Learned estimates of DFT results for possibly hypothetical materials (not first-principles results)

ML-r2SCAN run on CuGaIr (P4/nmm, tetragonal) finished: crystal binding energy relative to isolated atoms = 4.8 eV/atom
ML-r2SCAN run on Ag2HfTiO5 (Cmcm) finished: crystal binding energy relative to isolated atoms = 5.8 eV/atom
ML-r²SCAN+rVV10 run on C8H6AgBr3O2 (P21/c, monoclinic) finished: crystal binding energy relative to isolated atoms = 4.7 eV/atom
ML-r2SCAN run on CaGe2NiZn (I-4m2, tetragonal) finished: crystal binding energy relative to isolated atoms = 3.7 eV/atom
ML-r2SCAN run on GaMgSn2 (Cmmm, orthorhombic) finished: crystal binding energy relative to isolated atoms = 2.7 eV/atom
ML-r2SCAN run on Ru2ScV (P63/mmc, hexagonal) finished: crystal binding energy relative to isolated atoms = 5.7 eV/atom
ML-r2SCAN run on Bi7Zn2 (P-3m1, trigonal) finished: crystal binding energy relative to isolated atoms = 2.0 eV/atom
ML-r²SCAN+rVV10 run on CdGeSe2 (R3m, rhombohedral) finished: crystal binding energy relative to isolated atoms = 3.0 eV/atom
ML-r2SCAN run on Cu2SiY3 (Cmcm, orthorhombic) finished: crystal binding energy relative to isolated atoms = 4.6 eV/atom
ML-r2SCAN run on Y4MoTeO12 (P21) finished: crystal binding energy relative to isolated atoms = 6.2 eV/atom
ML-r2SCAN run on Ni15Rh3Sn2Zr4 (Immm, orthorhombic) finished: crystal binding energy relative to isolated atoms = 5.2 eV/atom
ML-r²SCAN+rVV10 run on C3H6CsO7P (P-1, triclinic) finished: crystal binding energy relative to isolated atoms = 4.7 eV/atom